formula  symmetry  case  functional  result
Fm-3m Rb2O(110) on R-3m NaScO2(10-14)  -  -  ML-r2SCAN+rVV10  shortest distance across 2.08 Å
Co<sub>6</sub>BaAs<sub>4</sub>  P-6m2  -  ML-DFT-r2SCAN  plasmonic quality −ε1/ε2 at 633 nm 0.02
AuLaPbSe<sub>3</sub>  Cmcm  -  ML-r2SCAN+rVV10 shifted to the HSE06 gap  efficiency of an ideal solar cell 0.5 μm thick by direct absorption 18.8 %
AuVZr<sub>7</sub>GdO<sub>19</sub>  P1  -  ML-r2SCAN+U shifted to the HSE06 gap  refractive index at 589 nm 2.23
BiOF (bismuth oxide fluoride)  P4<sub>2</sub>/m  for T = 300 K  ML-r2SCAN+rVV10  tunnelling percent of conductivity 16.2
LuFeGe<sub>4</sub>Rh  P4/mmm  -  ML-DFT-r2SCAN  spin polarisation at Fermi level -3 %
Ti<sub>6</sub>SO<sub>3</sub>N<sub>2</sub>  C2/m  -  ML-DFT-r2SCAN  cohesive energy 6.32 eV/atom
Sr<sub>2</sub>Cs<sub>3</sub>H<sub>7</sub>  I4/mmm  -  ML-DFT-r2SCAN  r2SCAN gap without the coupling 3.21 eV